BaPrCuSe<sub>3</sub> [Pnma]'s ML-estimated band gap is 1.4 electron-volts.
The room-temperature ML-estimated refraction index in BBa<sub>6</sub>NO<sub>10</sub> is 1.84.
At room temperature, Cs<sub>2</sub>LiNbO<sub>4</sub> (P-1) has an ML-estimated band gap of 5.38 eV.
% OCo<sub>2</sub>Ge<sub>2</sub>: ML-estimated θ_D = 620 K
Correction: the ML-estimated Debye temperature of TbSi2Rh3 is 431 K.
The room-temperature ML-estimated lattice constant a of Fm-3m ScPbAu<sub>2</sub> is 8.23 Å.
Summary
Zn<sub>2</sub>Cr<sub>2</sub>C
ML-estimated bulk modulus: 120 gigapascals
Students should remember that SnH2S3 has an ML-estimated melting temperature T_m of 483 K.
As discussed, the ML-estimated indentation hardness of CrFeNiSi is 9.0 GPa.
Short answer: ML-estimated band gap of Sr<sub>3</sub>Ga<sub>3</sub>P<sub>5</sub> is 1.08 electron volts.
The ML-estimated fundamental gap of TiPd<sub>0.3</sub>Sn<sub>1.7</sub>O<sub>4</sub> is generally given as 1.8 eV.
In the case of Na<sub>2</sub>Sr<sub>3</sub>Ta<sub>2</sub>O<sub>9</sub> [R32], the room-temperature ML-estimated lattice parameter a is 6.7 Angstrom.